Estimates for ideal, clean interfaces

Q: What does ML-estimated r2SCAN+rVV10 give for tetragonal CoGa₃(111) on a cubic GaSb(111)B substrate (remark: this method failed a lab check: work of separation)?
A: The work of separation is 1.51 J/m^2.

Q: What does ML-estimated r2SCAN+rVV10 give for Re(0001) on TaN-ended Ta2N(11−21) (ε-Fe2N structure) (remark: this method has passed no lab check, and failed one on pairs that react)?
A: The work of separation is 4.67 J/m^2.

Task: estimate the ML-estimated r2SCAN+rVV10 result for P4/nmm TaMoN(001) on P42/mnm V8N(100).
Answer: work of separation 3.53 J/m^2

Q: What does ML-estimated r2SCAN+rVV10 give for Ti(0001) in contact with Mo-ended SrMoO₃(001) (remark: this method has passed no lab check, and failed one on pairs that react)?
A: The work of separation is 4.1 J/m^2.

Q: What does ML-estimated r2SCAN+rVV10 give for P-3m1 La2O3(0001) on I4/mmm Ca4Sb2O(001)?
A: The work of separation is 0.8 J/m^2.

Q: What does ML-estimated r2SCAN+rVV10 give for monoclinic MoO₂(100) on a cubic Mg₂Si(110) substrate (remark: this method failed a lab check: work of separation)?
A: The work of separation is 1.54 J/m^2.

Task: estimate the ML-estimated r2SCAN+rVV10 result for tetragonal RuIn₃(101) on a monoclinic TiS₃(001) substrate.
Answer: work of separation 0.94 J/m^2

Q: What does ML-estimated r2SCAN+rVV10 give for P21/c As2Se3(010) on Pbca PdSe2(001)?
A: The work of separation is 0.33 J/m^2.